Estimated by a model fitted to DFT

Crystal, Space group, Case, Method, Result
4H-SiC, P63mc, "extra, interstitial K atom beside Ge on the Si site", ML-HSE06, binding energy (positive if they attract) (Ge_Si(0) + K_i(+1) → Ge_Si–K_i(+1)) 0.07 eV
rutile SnO2, P42/mnm, Al at a site normally held by Sn in the first coordination shell of interstitial Ni, surrogate HSE06, association energy for Al_Sn(-1) + Ni_i(+1) → Al_Sn–Ni_i(0) 0.97 eV
HfZrO4, Pc, "Al on the Hf sublattice adjacent to Sb on the Hf sublattice, an ordered alloy", ML-HSE06, "complex binding energy, Al_Hf(+1) + Sb_Hf(+1) → Al_Hf–Sb_Hf(+2) 0.15 eV"
monoclinic ZrO2, -, nearest-neighbor pair of N substituting for O and Lu at a Zr site, ML-estimated HSE06, binding energy when E_F lies at the host's own trapped hole's level 1.05 eV
cubic BAs, F-43m, complex of one C atom in place of a host As atom and Na occupying one B site at nearest-neighbour separation, surrogate HSE06, equilibrium binding energy at the valence band's top 1.48 eV
ZB GaAs, -, B-on-Ga substitution in the first coordination shell of the Sr_Ga substitutional defect, ML-estimated HSE06, binding energy of the neutral pair 0.48 eV
wurtzite ZnO, -, complex of the Zn interstitial and an extra Cr atom between lattice sites at nearest-neighbour separation, surrogate HSE06, "energy lowering upon pairing, Cr_i(0) + Zn_i(+2) → Cr_i–Zn_i(+2) 0.66 eV"
BN, F-43m, complex of Ag replacing a B atom and C replacing a B atom, ML-HSE06, binding energy in the neutral charge state 5.21 eV
molybdenite (MoS2), P63/mmc, one Zr atom in place of a host Mo atom and the Mo vacancy on neighbouring sites, surrogate HSE06, binding energy (positive if they attract) (Fermi level at the valence band's top) 1.1 eV
ceria (CeO2), -, complex of the Mg_Ce substitutional defect and the O monovacancy at nearest-neighbour separation, ML-estimated HSE06, binding energy associated with Mg_Ce(0) + v_O(+2) → Mg_Ce–v_O(+2) 0.9 eV
monoclinic HfO2, -, Cu_i defect in the first coordination shell of Ti occupying one Hf site, surrogate HSE06, binding energy for Ti_Hf(0) + Cu_i(+3) → Ti_Hf–Cu_i(+3) 0.52 eV
α-Al2O3, -, nearest-neighbour pair of the Ti_Al substitutional defect and the Cr interstitial, ML-predicted HSE06, equilibrium binding energy at the conduction band's bottom 0.65 eV
β-Ga2O3, C2/m, nearest-neighbor pair of a C_i interstitial and a Mo atom occupying a Ga site, estimated HSE06, pair binding energy (Mo_Ga(0) + C_i(0) → Mo_Ga–C_i(0)) 0.63 eV
zircon-type HfSiO4, -, substitutional Ge on the Hf sublattice beside B on the Si site, ML-HSE06, energy released by the reaction B_Si(-1) + Ge_Hf(-2) → B_Si–Ge_Hf(-3) -0.45 eV
wurtzite AlN, P63mc, germanium at an aluminum site paired with iodine replacing a nitrogen atom, ML-HSE06, "energy lowering upon pairing, Ge_Al(-1) + I_N(0) → Ge_Al–I_N(-1) 1.35 eV"
hexagonal GaN, -, Mn on the Ga sublattice and Sr substituting for Ga side by side, ML-estimated HSE06, binding energy (Fermi level at the valence band's top) 0.45 eV
α-BeO, -, single Co interstitial and Sr occupying one Be site on neighbouring sites, surrogate HSE06, binding energy when E_F lies at the conduction band's bottom 0.51 eV
silicon, -, single Mn interstitial and In occupying one Si site side by side, estimated HSE06, reaction energy gain for In_Si(-1) + Mn_i(+1) → In_Si–Mn_i(0) 0.71 eV
rhombohedral perovskite LaAlO3, -, empty O lattice site with the Ba_La substitutional defect as its nearest neighbour, surrogate HSE06, binding energy (positive if they attract) (Ba_La(-1) + v_O(0) → Ba_La–v_O(-1)) 0.03 eV
zinc-blende AlAs, F-43m, magnesium replacing an aluminum atom next to a zinc atom occupying an aluminum site, ML-estimated HSE06, binding energy (positive if they attract) (Mg_Al(-1) + Zn_Al(-1) → Mg_Al–Zn_Al(-2)) -0.37 eV
α-quartz SiO2, -, N on O's site next to Sc on Si's site, ML-estimated HSE06, binding energy (positive if they attract) (N_O(+1) + Sc_Si(0) → N_O–Sc_Si(+1)) 2.08 eV
"In0.5Ga0.5As, with In and Ga in alternate (001) planes (the real alloy is mostly random)", -, nearest-neighbour pair of Ta at a site normally held by Ga and one K atom in an interstitial position, ML-estimated HSE06, Fermi-level-dependent binding energy at mid-gap -0.23 eV
bulk 2H-WS2, -, Cr interstitial immediately neighbouring the Re-on-W substitution, ML-predicted HSE06, neutral-state association energy 0.68 eV
zinc-blende ZnTe, -, complex of a Li atom at an interstitial site and a Ni interstitial, surrogate HSE06, binding energy for Li_i(+1) + Ni_i(0) → Li_i–Ni_i(+1) 0.12 eV